Machine-learning estimates, not calculations

| Crystal | Functional | Remark | Result |
|---|---|---|---|
| film of Ag(001) on Ti-terminated Mn5Si3-type Ti5Si3(10−11) | estimated r2SCAN+rVV10 | this method has passed no lab check, and failed one on pairs that react | interface separation energy 2.67 J/m² |
| Pm-3m CuAu3(100) on F-43m InP(100) | estimated r2SCAN+rVV10 | this method failed a lab check: work of separation | work of separation per unit area 2.45 J/m² |
| P63/mmc CrSb(0001) on Pm-3m Ni3Ge(111) | estimated r2SCAN+rVV10 | - | work of separation per unit area 2.42 J/m² |
| Fm-3m NbN(100) on Fm-3m Ir(110) | estimated r2SCAN+rVV10 | - | work of separation per unit area 3.89 J/m² |
| YB2(11-20) [P6/mmm] grown on V5Si3(110) [I4/mcm] | estimated r2SCAN+rVV10 | - | work of separation per unit area 3.5 J/m² |
| Pm-3m YZn(110) on Fd-3m MgSc2S4(110) | estimated r2SCAN+rVV10 | this method failed a lab check: work of separation | work of separation per unit area 1.42 J/m² |
| BaCO3(100) [Pnma] grown on BeO(10-10) [P63mc] | estimated r2SCAN+rVV10 | - | work of separation per unit area 1.08 J/m² |
| NiAl(110) [Pm-3m] grown on Rb2PtCl6(110) [Fm-3m] | estimated r2SCAN+rVV10 | this method failed a lab check: work of separation | work of separation per unit area 0.43 J/m² |
| ScPt3(110) [Pm-3m] grown on MgMoN2(0001) [P63/mmc] | estimated r2SCAN+rVV10 | this method failed a lab check: work of separation | work of separation per unit area 2.95 J/m² |
| TaB(111) [Cmcm] grown on Ti2N(110) [P42/mnm] | estimated r2SCAN+rVV10 | - | work of separation per unit area 4.27 J/m² |
| ZnGeAs2(110) [I-42d] grown on RbCl(110) [Fm-3m] | estimated r2SCAN+rVV10 | - | work of separation per unit area 0.28 J/m² |
| ZrB2(10-11) [P6/mmm] grown on CaAg(111) [Cmcm] | estimated r2SCAN+rVV10 | - | work of separation per unit area 1.9 J/m² |
| NbRu(110) [P4/mmm] grown on SrF2(111) [Fm-3m] | estimated r2SCAN+rVV10 | this method failed a lab check: work of separation | work of separation per unit area 1.09 J/m² |
| Cmcm AgCuS(010) on Fm-3m LiCl(100) | estimated r2SCAN+rVV10 | - | work of separation per unit area 0.23 J/m² |
| ScAl3(110) [Pm-3m] grown on Nb3B2(111) [P4/mbm] | estimated r2SCAN+rVV10 | - | work of separation per unit area 3.5 J/m² |
| Cu2SnTe3(010) [Imm2] grown on Ta2N(11-2-1) [P-31m] | estimated r2SCAN+rVV10 | - | work of separation per unit area 1.9 J/m² |